Calculated results with some random noise added

[approximate HSE06] β-Ga2O3, Ge_Ga-Zn_Ga complex: binding energy, neutral complex from neutral partners = 3.76 eV
[approximate HSE06] rutile GeO2 (space group P42/mnm), As_Ge-V_O complex: binding energy of the pair in charge state -1 = 1.56 eV
[approximate HSE06] diamond cubic Si, As on Si's site next to C on Si's site: binding energy (positive if they attract) (As_Si(+1) + C_Si(0) + 2 e⁻ → As_Si–C_Si(-1)) = 0.26 eV
[approximate HSE06] 4H-SiC (space group P63mc), Mg substituting for Si paired with Cl occupying one C site at nearest-neighbour distance: binding energy with pair and constituents neutral = 5.87 eV
[approximate HSE06] zircon, ZrSiO4, N_O substitutional defect and the La-on-Zr substitution side by side: binding energy (positive if they attract) (La_Zr(-1) + N_O(-1) → La_Zr–N_O(-2)) = -0.76 eV
[approximate HSE06] HfZrO4 (space group Pc), Al_Hf-Ta_Hf pair, an ordered alloy: binding energy of the pair in charge state +1 = 0.21 eV
[approximate HSE06] wurtzite GaN (space group P63mc), O_N-S_N complex: binding energy in the neutral charge state = -0.33 eV
[approximate HSE06] α-SnO (space group P4/nmm), single K atom replacing Sn with Na at a site normally held by Sn as its nearest neighbour: charge-neutral pair binding energy = 0.26 eV